Approximate values from a learned model for possibly hypothetical materials (not simulated directly).

When MgZnBeO3 in Cmc21 is calculated with ML-DD-r2SCANH with spin-orbit coupling, the predicted band gap is 6.43 eV.
We ran ML-HSE06 on C11H9Cl2N3O4 in P-1 and found that its predicted band gap is 3.05 eV.
When Pu3Tc2Cl3O2 in P-31m, trigonal is calculated with ML-HSE06, the predicted band gap is 0.00 eV.
When LuScAl2O6 in Ibca, orthorhombic is calculated with ML-HSE06, the predicted band gap is 6.04 eV.